{"compound": "AlTaWO7", "space_group": "Pnna", "method": "ML-r2SCAN+rVV10", "mass per unit volume [g/cm3]": 7.2}
{"compound": "(100) Ba3Ga6O11F2 surface", "space_group": "P21", "method": "ML-r²SCAN", "ESS − EV (filled surface states) [eV]": 0.38}
{"compound": "LaNiBi", "space_group": "F-43m", "method": "ML-r²SCAN", "αel [Å³ per formula unit]": 16}
{"compound": "Sr2BN2Cl", "space_group": "P21/m", "system": "(001) surface", "method": "ML-r²SCAN", "ESS − EV (filled surface states) [eV]": 0.24}
{"compound": "Y5MoC3", "space_group": "P3m1", "method": "ML-r²SCAN", "total density of states (TDOS) at EF [per eV per atom]": 0.46}
{"compound": "Zr7Al2CuSi2Ag4", "space_group": "R3m", "method": "ML-r²SCAN", "magnetic moment [μB/atom]": 0.00}
{"compound": "Sc2PdAl3", "space_group": "Fm-3", "method": "ML-r²SCAN", "Im ε_inter at ħω = 0.75 eV": 45}
{"compound": "Mg8Al40Fe7Ag", "space_group": "I4/mmm", "method": "ML-r²SCAN", "elastic constant C33 [GPa]": 158}
{"compound": "Ca2ZnCl6", "space_group": "P-31m", "method": "ML-r2SCAN with spin–orbit coupling", "electronic band gap at the r2SCAN+SOC level [eV]": 5.1}
{"compound": "Ag2ZrBr6", "space_group": "P21/c", "method": "ML-r2SCAN+rVV10 shifted to the HSE06 gap", "refractive index in the long-wavelength limit": 2.1}
{"compound": "V3PN2", "space_group": "P63/mmc", "method": "ML-r²SCAN", "vibrational Helmholtz energy A_vib at 100 K [meV/atom]": 66}
{"compound": "Mn2CoSbO6", "space_group": "P21/c", "system": "at 300 K", "method": "ML-r2SCAN+U", "percentage of lattice thermal conductivity from wave-like tunnelling": 16}
{"compound": "CaErAuGe3", "space_group": "Fmmm", "method": "ML-r²SCAN", "Im ε_inter at ħω = 5 eV": 7.6}
{"compound": "Ca16V7Hg7As7Pd42", "space_group": "R-3m", "method": "ML-r²SCAN", "reflectivity for light of wavelength 633 nm [%]": 56}
{"compound": "Hf5Si2Bi", "space_group": "I4/mcm", "method": "ML-r²SCAN", "abs. cross section per particle volume (small sphere in water, 400–700 nm) [μm²/μm³]": 14}
{"compound": "Zr2AlSn3", "space_group": "Amm2", "method": "ML-r²SCAN", "resistivity–mean free path product (ρλ) [×10⁻¹⁶ Ω m²]": 27}
{"compound": "Ag(001) deposited on TaSi2(10−11)", "method": "ML-r2SCAN+rVV10", "remark": "this method failed a lab check", "effective work of adhesion min(W_sep, 2γ_metal) [J m-2]": 2.3}
{"compound": "LaYIr", "space_group": "P4/nmm", "method": "ML-r²SCAN", "reflectivity for light of wavelength 633 nm [%]": 47}
{"compound": "B3BiTe6", "space_group": "P21/m", "method": "ML-r2SCAN+rVV10", "estimated aV (lowest direct gap) [eV]": 0.4}
{"compound": "K2BaMnMo2O8", "space_group": "P-3m1", "method": "ML-r2SCAN+U", "transverse elastic wave velocity vt [km s⁻¹]": 2.8}
{"compound": "Bi2AsP", "space_group": "R3m", "method": "ML-r2SCAN+rVV10", "reflectivity for light of wavelength 650 nm [%]": 50}
{"compound": "Ca2GaZn3", "space_group": "Cm", "method": "ML-r²SCAN", "bulk modulus B [GPa]": 51}
{"compound": "YSmCS", "space_group": "P63mc", "method": "ML-HSE", "remark": "4f levels left out", "estimated band gap in the presence of spin-orbit coupling [eV]": 0.5}
{"compound": "LaScO3", "space_group": "R3c", "system": "(10-10) surface, from the bulk band edges", "method": "ML-r²SCAN", "E_vac − E_CBM [eV]": 1.2}